Machine-learning estimates:

Within ML-DFT (r2SCAN), GaGeIrS$_{2}$ in Cm is found to have a θ$_{D}$ of 384 K.

Within ML-DFT (r2SCAN), Li$_{6}$Rh$_{2}$In in R-3m is found to have a C$_{11}$ of 94 GPa.

Within ML-DFT (r2SCAN), Mg$_{4}$ZnS$_{5}$ in R3m is found to have an average longitudinal optical (LO) phonon energy of 49.1 meV.

Within ML-DFT (r2SCAN), Zr2SnAg in P63/mmc is found to have a Debye-averaged speed of sound of 2.38 km/s.

Within ML-r²SCAN+rVV10 and r²SCAN, Rb$_{3}$AlP$_{2}$ in C2/c is found to have an E$_{b}$ (hole polaron) of 78 meV.

MgTiAuRh in F-43m was studied in ML-DFT (r2SCAN), where its interband ε$_{2}$ at 5 eV equals 7.12.

LiCoS2 in R-3m was studied in ML-DFT (r2SCAN), where its highest LO frequency of the IR-active modes equals 415 1/cm.

CaY$_{8}$Ni$_{3}$F$_{32}$ in C2/m was studied in ML-hybrid DFT (HSE06), where its Δn equals 0.022.

Within ML-DFT (r2SCAN), NaTiAg$_{3}$Ir$_{2}$O$_{7}$ in Cm is found to have a vibrational free energy F$_{vib}$ at T = 200 K of 44.0 meV/atom.

V$_{2}$Ni$_{5}$Ru in Pbam was studied in ML-DFT (r2SCAN), where its Re(ε) at 633 nm equals -7.4.

Within ML-DFT (r2SCAN), La$_{2}$PdCu$_{3}$ in Fmmm is found to have a minimum unscreened plasma energy over polarizations of 3.90 eV.

Within ML-r²SCAN+U, Ca8Sc5Al3O20 in P1 is found to have a Young's modulus (Y) of 185 GPa.

Ca$_{2}$Ni$_{2}$Al in Immm was studied in ML-DFT (r2SCAN), where its min. plasma freq. equals 2.68 eV.

Within ML-hybrid DFT (HSE06), Zn$_{2}$Bi$_{2}$O$_{5}$ in R3m is found to have a predicted E$_{g}$^SOC of 2.69 eV.

Fr2EuNi6Ge6 in I4/mmm was studied in ML-DFT (r2SCAN), where its A^U equals 2.21.

Ge$_{12}$H$_{8}$CdN$_{2}$O$_{3}$S$_{2}$ in P-1 was studied in ML-hybrid DFT (HSE06), where its predicted E$_{g}$^SOC equals 2.19 eV.

Within ML-r²SCAN shifted to the HSE06 gap, Na$_{2}$Ge$_{3}$Se$_{4}$ in Fmmm is found to have a predicted onset–gap separation (E$_{onset}$ − E$_{gap}$) of 0.249 eV.

Within ML-DFT (r2SCAN), CaZnSeS in P3m1 (at 300 K) is found to have a median phonon MFP for thermal transport of 16.9 nm.

Pt$_{5}$FeSn$_{2}$ in I4/mcm was studied in ML-DFT (r2SCAN), where its best-axis ρλ equals 23.5 ×10⁻¹⁶ Ω m².

TaWO5 in C2/c was studied in ML-hybrid DFT (HSE06), where its Δn equals 0.344.

Within ML-DFT (r2SCAN), Y3CsRu4 in Cmcm is found to have an interband ε$_{2}$ at 1 eV of 21.9.

AgGaTeS in Cc was studied in ML-r²SCAN+SOC, where its energy separation of the spin-split conduction bands equals 5.8 meV.

Y$_{4}$In$_{7}$Ga$_{4}$Au in P2 was studied in ML-DFT (r2SCAN), where its DOS at E$_{F}$ equals 0.350 per eV per atom.

Y$_{8}$Bi$_{2}$Te$_{3}$Se$_{3}$ in C2 was studied in ML-r²SCAN+rVV10, where its percentage of solar radiation absorbed by an opaque slab equals 56.8 %.